Estimates, from a fitted model

Columns: ML-estimated thermal conductivity [W/(m K)]; ML-estimated bulk modulus [GPa]
Cd6Ni16As7 = 13.3 140
Ru3PdSb7 = 3.05 120
Nb4S4Si = 3.45 120
IrBr4 = 1.42 15
HfPSn = 20.1 110
Na9BeSiAs5 = 1.35 30
Si3Rh2O9 = 10.1 100
Ni2Sn = 29.7 160